Estimates, from a fitted model

# ML-estimated band gap [electron-volts]; ML-estimated Debye temperature Θ_D [kelvins]; ML-estimated bulk modulus B [GPa]; ML-estimated volume per atom [Å³]; ML-estimated shear modulus [GPa]
KHf2N3: 2.4 380 133 14.72 79
K2La2As2S9: 2.6 220 25.0 26.3 13
NbZnCd3S2Br9: 2.5 150 19.7 28.9 10
Te2WO7: 3.5 260 42.9 14.51 29
Mn2Si2Se3O12: 4.4 420 68 12.58 40
LiYS2 (C2/c): 3.6 350 52 20.5 32
Sr1.97Ca0.03NiWO6: 3.2 420 153 12.23 68
CsCdSbSe3: 1.8 140 17.7 32.5 10